Estimated by a model fitted to DFT

| formula | theory | work of separation [J/m²] |
|---|---|---|
| HfH2 (101)/LaRu2 (100) interface | ML-estimated r²SCAN+rVV10 | 2.77 |